ML estimates (not first-principles results)

silicon lanthanum oxynitride glass (Si0.75La0.25O0.371N1.003) | ML-r2SCAN+rVV10 (remark: a learned potential made the glass) | mass density 4.1 g/cm3
AgAuS2 (space group P2_1/c) | ML-r2SCAN+rVV10 | hole mass 0.8 mₑ
Zr(0001)–1L-WSi2N4 interface | ML-r2SCAN+rVV10 with HSE06 band edges (remark: this method failed a lab check) | Schottky barrier to the conduction band 0.4 eV
Sc2Co2Ge2C (space group C2/m) | ML-r2SCAN | intraband plasma frequency 3.0 eV
Rb3Na9Bi4 (space group Pm-3m), Na vacancy, in the growth that favours it most | ML-r2SCAN+rVV10 with HSE06 band edges (remark: further charges may be stable) | midgap formation energy 0.2 eV
HfV4Zn8As (space group R3m) | ML-r2SCAN | intraband plasma frequency 1.8 eV
Ti2AlN in contact with InGaAs2(110) | ML-r2SCAN | interfacial energy -0.4 J m⁻²
AuBiRb2 (010) surface (space group P2_1/m) | ML-r2SCAN | VBM depth below vacuum 2.1 eV
NOS2Y3 (space group C2/m) | ML-r2SCAN | me* 1.1 mₑ
LiFeF4 (space group P63/m), at 300 K | ML-r2SCAN+U | isotope-pure lattice thermal conductivity (LTC) 3.2 W/(m·K)
BLaO8P2 (space group P1) | ML-r2SCAN | ε_inf 2.9
TaIr3 on AlGaSb2(001) | ML-r2SCAN | interfacial energy 1.0 J m⁻²
AlCu2O6Sb (space group R3) | ML-HSE06 | estimated band gap 3.3 eV
Zn0.56In0.35Si0.09O1.26 glass | ML-r2SCAN+rVV10 (remark: a learned potential made the glass) | Young's modulus 96 GPa
Zr3GeO8(101)/Sr4As2O(001) heterostructure | ML-r2SCAN+rVV10 with HSE06 band edges | valence band offset ΔEv (positive if lower in Sr4As2O) -3.6 eV
DyIn4Pd4 (space group Cm) | ML-r2SCAN | ρ(300 K) 21 uOhm cm
Ga3La2Rh4Y (space group P-4m2) | ML-r2SCAN | modulus of rigidity (G) 25 GPa
Cr12GaNi3 (space group Fm-3), (201) surface | ML-r2SCAN | E_surf 2.2 J m⁻²
Al3CoGa (space group R-3m) | ML-r2SCAN | K0 107 GPa
amorphous Si75Ca13B12 oxynitride with 13% N | ML-r2SCAN+rVV10 (remark: a learned potential made the glass) | energy of formation ΔEf -2.7 eV per atom
Cr in Ag at 400 K | ML-r2SCAN | grain-boundary segregation free energy ΔG_seg 0.0 eV
AuCaSb (space group Pnma) | ML-r2SCAN+rVV10 | modulus of rigidity (G) 28 GPa
Li3O4P (space group Pmn2_1), B_O center | ML-r2SCAN with HSE06 band edges (remark: further charges may be stable) | trap level Et − Ev (0/-) 4.8 eV
CoFe7 (space group Immm) | ML-PBEsol | ρ(300 K) 8 uOhm cm
BaBiPd (210) surface (space group Pnma) | ML-PBEsol | vacuum work function 3.1 eV
Hg2Tl7 (space group P-3m1) | ML-r2SCAN | estimated band gap 0.0 eV
GePd4PtSr2Te9 (space group P4mm) | ML-r2SCAN+rVV10 | formation energy -0.6 eV per atom
Al2S5Zn2 (space group P2_1) | ML-r2SCAN | ε_inf 4.8
Sr5GaGeBi (space group Im-3m), (321) surface | ML-r2SCAN+rVV10 | vacuum work function 2.6 eV
β-AlGaO3/β-AlInxGa1−xO3 (x = 0.5) heterojunction, pseudomorphic on β-Al0.25In0.25Ga1.5O3(010) | an ML model of a dielectric-dependent hybrid+SOC (remark: this method failed a lab check) | conduction band offset ΔEc (positive if lower in β-AlGaO3) -1.0 eV
C3H3InO3 (space group P21/c) | ML-r2SCAN+rVV10 (remark: without LO-TO splitting) | highest optical phonon frequency at Γ 3347 cm⁻¹
Pd3Sn(111)/Mo5Ge3(101) interface | ML-r2SCAN+rVV10 (remark: this method failed a lab check) | ideal work of separation (W_sep) 3.2 J m⁻²